# Properties predicted by machine learning for possibly hypothetical materials

Compound  Symmetry  Case  Functional  Remark  Result
(0001) hexagonal Rh2Mg surface  P63/mmc  -  ML-DFT-r2SCAN  -  surface energy σ 1.81 J/m2
In0.6875Al0.3125As/In0.1875Al0.8125As, (001) orientation, at the in-plane lattice constant of InP  -  -  ML-HSE06 + spin-orbit coupling  this method failed a lab check  conduction-band offset (In0.1875Al0.8125As minus In0.6875Al0.3125As) 0.51 eV
orthorhombic WPrN3  Pna21  -  ML-r2SCANh  -  electronic contribution to the dielectric constant 10.2
hexagonal ZrNi3(10-10) on top of hexagonal AlN(0001)A, coincidence cell 2  -  -  ML-r2SCAN+rVV10 with HSE06 band edges  this method failed a lab check  electron Schottky barrier 2.99 eV
IrRhP  Pnma  (100) surface  ML-DFT-r2SCAN  -  WF 4.99 eV
(001) orthorhombic selenium monosulfide surface  P212121  -  ML-r2SCAN+rVV10  -  surface energy σ 0.14 J/m2
orthorhombic NpCdKSe3  Cmcm  -  ML-DFT-HSE06  -  estimated electronic band gap 1.76 eV
SnPO3F  P21/c  Al on Sn's site, in the growth that favours it most  ML-r2SCAN+rVV10 with HSE06 band edges  further charges may be stable  defect formation energy at mid-gap 2.58 eV
YO0.814N0.458 glass  -  -  an ML model of a learned potential  -  density (d) 4.81 g/cm^3
tetragonal MnAc2BaTe5  I4/mcm  -  ML-r2SCAN and PBEsol+U  -  electronic contribution to the dielectric constant 9.2
Ba4CaO5  I4/m  -  ML-DFT-HSE06  -  estimated electronic band gap 3.44 eV
orthorhombic CaBa3Se4  Cmmm  -  ML-r2SCAN+rVV10  -  electron band mass 0.43 m_0
Sr2Pt2Sb  C2/c  -  ML-DFT-HSE06  -  estimated electronic band gap 0.00 eV
Ba14Sc4Al8CdO33  P-4m2  temperature: 300  ML-DFT-r2SCAN  -  r2SCAN-BTE orientationally averaged lattice thermal conductivity at room temperature in the isotopically pure limit 2.01 W/mK
Ga11Se8S81 glass  -  -  ML-r2SCAN+D3  a learned potential made the glass  estimated gap without tail states 1.79 eV
rhombohedral Tc3O  R32  -  ML-r2SCAN, quasi-harmonic to first order  -  mean linear thermal expansion coefficient at room temperature from r2SCAN 6.3 10⁻⁶/K
74.2HfO2-16.4Al2O3-9.4Sc2O3 glass (mol%)  -  -  ML-DFT-r2SCAN  a learned potential made the glass  static relative permittivity εr 16.8
(0001) rhombohedral Rh2K3O6 surface  R-3m  -  ML-RPBE  -  RPBE ΔE_ads(*O) 3.01 eV
Al  Fm-3m  dilute Ir solute  ML-DFT-r2SCAN  -  enthalpy of dissolution of the solute from its elemental form -2.21 eV
tetragonal Al4CuTi  I4/mmm  -  ML-DFT-r2SCAN  -  electrical resistivity at 300 K 14.3 micro-ohm cm
fcc Cu(110) on top of tetragonal Ba2ZrO4(001)  -  -  ML-r2SCAN+rVV10 with HSE06 band edges  this method failed a lab check  electron Schottky barrier 1.25 eV
orthorhombic NiW2S4  Fmm2  -  ML-DFT-HSE06  -  estimated electronic band gap 0.65 eV
trigonal V2AsTe3I  P3m1  -  ML-DFT-r2SCAN  -  electron band mass 0.97 m_0
amorphous Si68C32 at 2.569 g/cm³  -  -  ML-r2SCAN+rVV10  a learned potential made the glass  energy of formation ΔEf 0.24 eV per atom